# Estimates from a network trained on simulations for real and hypothetical materials

- Mg2Pb (magnesium plumbide) (P63/mmc), (11-20) slab: ML-DFT (r2SCAN) work function 3.92 eV
- nickel palladium silicide NiPd2Si3 (P21/c), (110) slab: ML-DFT (r2SCAN) work function 4.76 eV